Estimated by a model fitted to DFT

* β-gallium sesquioxide, $\mathrm{Ta_{i}}$ diffusion, q = +4: ML-estimated r²SCAN migration barrier 1.49 eV
* zinc monoxide, $\mathrm{Li_{Zn}}$–$\mathrm{C_{O}}$: surrogate HSE binding energy (positive if they attract) (C_O(+4) + Li_Zn(0) + h⁺ → C_O–Li_Zn(+5)) 4.02 eV
* C-type scandium sesquioxide, $\mathrm{Ta_{Sc}}$–$\mathrm{Mo_{Sc}}$: surrogate HSE binding energy (positive if they attract) (Fermi level at the conduction band's bottom) 0.49 eV
* tetragonal rutile tin(IV) oxide, $\mathrm{F_{i}}$–$\mathrm{N_{O}}$: surrogate HSE (remark: shallow levels aren't counted) transition level above valence band (+2/+1) 1.11 eV
* gallium mononitride, $\mathrm{Co_{i}}$ diffusion, q = +3: estimated r²SCAN migration barrier 2.14 eV
* bixbyite diindium trioxide (space group Ia-3, No. 206), $\mathrm{Ni_{i}}$–$\mathrm{Mn_{i}}$: ML-HSE binding energy (positive if they attract) (Fermi level at mid-gap) -1.12 eV
* m-zirconium(IV) oxide, $\mathrm{K_{i}}$–$\mathrm{C_{Zr}}$: ML-predicted HSE (remark: shallow levels aren't counted) transition level below conduction band (+2/+1) 4.56 eV
* HfSiO4 (space group I41/amd), Ba on Si's site next to La on Hf's site: surrogate HSE binding energy (positive if they attract) (Ba_Si(0) + La_Hf(-1) → Ba_Si–La_Hf(-1)) 0.54 eV
* CuAu-I ordered InGaAs$_{2}$, $\mathrm{Y_{In}}$–$\mathrm{Be_{Ga}}$, ordered alloy structure: ML-estimated HSE binding energy (positive if they attract) (Be_Ga(-1) + Y_In(0) → Be_Ga–Y_In(-1)) 0.02 eV
* o-hafnium(IV) oxide (space group Pca2$_{1}$, No. 29), $\mathrm{Si_{Hf}}$–$\mathrm{Lu_{Hf}}$: ML-HSE (remark: shallow levels aren't counted) transition level above valence band (0/-1) 1.08 eV
* wurtzite BeO (space group P63mc), B on Be's site next to Zn on Be's site: estimated HSE binding energy (positive if they attract) (B_Be(+1) + Zn_Be(+1) → B_Be–Zn_Be(+2)) -0.46 eV
* diamond (carbon), $\mathrm{V_{C}}$–$\mathrm{B_{C}}$: estimated HSE binding energy (positive if they attract) (between neutral defects) 3.88 eV